Estimates for ideal, clean interfaces

[ML-r²SCAN+rVV10] fcc Th (100) covered by hexagonal NiSb (10-10): work of separation = 2.3 J/m²
[ML-r²SCAN+rVV10] I4/mmm MoSi2(110) on Cmc21 MoP2(111): work of separation = 2.93 J/m²
[ML-r²SCAN+rVV10] chalcopyrite CuInTe2 (001) covered by cubic MgPd (110) (remark: this method failed a lab check: work of separation): work of separation = 1.62 J/m²
[ML-r²SCAN+rVV10] tetragonal Cs2HgO2 (001) covered by monoclinic ZrTe3 (001) (remark: this method failed a lab check: work of separation): work of separation = 0.3 J/m²
[ML-r²SCAN+rVV10] tetragonal CuAl2 (101) covered by orthorhombic CaAg (010): work of separation = 1.76 J/m²
[ML-r²SCAN+rVV10] TiO2 (101) (I41/amd) covered by cubic PdCu3 (110) (remark: this method failed a lab check: work of separation): work of separation = 1.16 J/m²
[ML-r²SCAN+rVV10] Im-3m Ta(110) on C2/m NbAs2(001): work of separation = 4.21 J/m²
[ML-r²SCAN+rVV10] Nb(110) on ZrSiO4(101) (zircon structure) (remark: this method failed a lab check: a work of adhesion's change between two substrates): work of separation = 1.79 J/m²
[ML-r²SCAN+rVV10] tetragonal TaO2 (110) covered by tetragonal Co2B (211): work of separation = 1.99 J/m²
[ML-r²SCAN+rVV10] hexagonal NbSe2 (0001) covered by fcc Th (110): work of separation = 2.2 J/m²
[ML-r²SCAN+rVV10] Pbcn Mo2C(101) on Fm-3m Co2FeAl(111): work of separation = 4.74 J/m²
[ML-r²SCAN+rVV10] Pmmn Ag3Sn(100) on Fm-3m Rb2PtCl6(111) (remark: this method failed a lab check: work of separation): work of separation = 0.46 J/m²
[ML-r²SCAN+rVV10] orthorhombic Rb2Se3 (010) covered by TiO2 (112) (I41/amd): work of separation = 0.51 J/m²
[ML-r²SCAN+rVV10] C15 MgCu2 (110) covered by FeB-type ZrGe (110): work of separation = 2.63 J/m²
[ML-r²SCAN+rVV10] cubic CoSi2 (111) covered by cubic YPd3 (111): work of separation = 3.11 J/m²
[ML-r²SCAN+rVV10] P42/mnm MoO2(101) on F-43m ErNiSb(110) (remark: this method failed a lab check: work of separation): work of separation = 2.13 J/m²